Formula  Symmetry  Method  Result
Na₆Rb₃AsP₂S₁₂  P4̄2₁c  ML-r2SCAN+rVV10  effective mass of a hole (m*h) 4.6 mₑ
BiCl₂Br  C2/c  ML-r2SCAN+rVV10  effective mass of a hole (m*h) 2.41 mₑ
K2PtI4Br2  I4/mmm  ML-r2SCAN+rVV10  effective mass of a hole (m*h) 0.85 mₑ
NiSeO₄·H₂O  C2/c  ML-r2SCAN+U  effective mass of a hole (m*h) 4.1 mₑ
C4H16N2O8S2Co  C2/m  ML-r2SCAN+rVV10  effective mass of a hole (m*h) 22.1 mₑ
Cd₂CeF₈  Cm  ML-r2SCAN+rVV10  effective mass of a hole (m*h) 4.6 mₑ
Co₂Pr₂O₇  Fd3̄m  ML-r2SCAN+U  effective mass of a hole (m*h) 3.15 mₑ
GeI₄O₁₂  P1̄  ML-r2SCAN+rVV10  effective mass of a hole (m*h) 3.8 mₑ
MgSeO₃·2H₂O  P2₁/c  ML-r2SCAN  effective mass of a hole (m*h) 7.0 mₑ
NaB₁₅  I2₁2₁2₁  ML-r2SCAN  effective mass of a hole (m*h) 0.96 mₑ
SrCrO₄  C2/m  ML-r2SCAN+U  effective mass of a hole (m*h) 6.7 mₑ
Ru₄SrK₆O₁₃  P4̄2m  ML-HSE06 + SOC  effective mass of a hole (m*h) 12.9 mₑ
Ba₃P₁₆Ir₂Pt₁₂  Cc  ML-r2SCAN  effective mass of a hole (m*h) 0.78 mₑ
C8H16Br2CuHg2N8  P-1  ML-r2SCAN+rVV10  effective mass of a hole (m*h) 15.1 mₑ
ThWO4(TeO3)  P21/c  ML-r2SCAN  effective mass of a hole (m*h) 4.5 mₑ
Ga₃Sc₃O₄F₁₀  Pm  ML-r2SCAN  effective mass of a hole (m*h) 3.15 mₑ
Re₂Cs₉I₃Cl₁₄  Ibam  ML-HSE06 with spin-orbit coupling where it matters, averaged at 300 K, over all directions  ⟨mh*⟩ (HSE06) 10.6 mₑ
C₁₆H₁₄N₂O₄W  P1̄  ML-r2SCAN+rVV10  effective mass of a hole (m*h) 12.4 mₑ
C₇H₇CoNO₆  C2/c  ML-r2SCAN+rVV10  effective mass of a hole (m*h) 17.3 mₑ
SnUTl₂Se₄  P6̄  ML-r2SCAN+rVV10  effective mass of a hole (m*h) 1.64 mₑ
cupric hydrogen phosphate (CuHPO₄)  Ama2  ML-r2SCAN  effective mass of a hole (m*h) 6.8 mₑ
Ni₃Tl₂Se₄  Pnma  ML-r2SCAN+rVV10  effective mass of a hole (m*h) 1.73 mₑ
CsNa2PS4  I-42m  ML-r2SCAN+rVV10  effective mass of a hole (m*h) 2.37 mₑ
MoZnBaO₅  C2/c  ML-r2SCAN+U  effective mass of a hole (m*h) 2.89 mₑ